Learned estimates of DFT results.

Task: estimate the ML-r2SCAN+rVV10 with HSE06 band edges result for Pm-3m Cu3Au(100) on C2/c Bi2Se3O10(110) (remark: this method failed a lab check).
Answer: E_c − E_F at the interface 1.28 eV

Q: What does ML-r2SCAN+rVV10 with HSE06 band edges give for V8N (100) [P42/mnm]/SiGe (110) [F-43m] (remark: this method failed a lab check)?
A: The E_c − E_F at the interface is 0.69 eV.

Task: estimate the ML-r2SCAN+rVV10 with HSE06 band edges result for Co2Si (100) [Pnma]/LaSeF (10-10) [P63/mmc] (remark: this method failed a lab check).
Answer: E_c − E_F at the interface 0.71 eV

Task: estimate the ML-r2SCAN+rVV10 with HSE06 band edges result for VN (100) [Fm-3m]/V2Se9 (110) [C2/c] (remark: this method failed a lab check).
Answer: E_c − E_F at the interface 0.52 eV

Task: estimate the ML-r2SCAN+rVV10 with HSE06 band edges result for Ni2Ge (001) [Pnma]/SrAs (10-10) [P-62m] (remark: this method failed a lab check).
Answer: E_c − E_F at the interface 0.04 eV

Q: What does ML-r2SCAN+rVV10 with HSE06 band edges give for Pt (110) [Fm-3m]/DyCl3 (010) [Cmcm] (remark: this method failed a lab check; 4f levels left out)?
A: The E_c − E_F at the interface is 0.78 eV.

Task: estimate the ML-r2SCAN+rVV10 with HSE06 band edges result for Cmcm CaAg(111) on I4/mmm Ba2SnO4(001) (remark: this method failed a lab check).
Answer: E_c − E_F at the interface 0.49 eV

Task: estimate the ML-r2SCAN+rVV10 with HSE06 band edges result for Pt2B (10-10) [P63/mmc]/CuRhO2 (01-12) [R-3m] (remark: this method failed a lab check).
Answer: E_c − E_F at the interface 1.34 eV

Q: What does ML-r2SCAN+rVV10 with HSE06 band edges give for Pm-3m ScRh3(111) on Fddd RuAl2(001) (remark: this method failed a lab check)?
A: The E_c − E_F at the interface is 0.80 eV.

Task: estimate the ML-r2SCAN+rVV10 with HSE06 band edges result for Fm-3m Al(111) on I-42m Zr3GeO8(101), fit 2 (remark: this method failed a lab check).
Answer: E_c − E_F at the interface 1.16 eV

Task: estimate the ML-r2SCAN+rVV10 with HSE06 band edges result for ZrW2 (110) [Fd-3m]/TiNb3O6 (10-11) [R-3] (remark: this method failed a lab check).
Answer: E_c − E_F at the interface 0.44 eV

Task: estimate the ML-r2SCAN+rVV10 with HSE06 band edges result for HoAs (100) [Fm-3m]/YNiSb (100) [F-43m] (remark: this method failed a lab check; 4f levels left out).
Answer: E_c − E_F at the interface 0.33 eV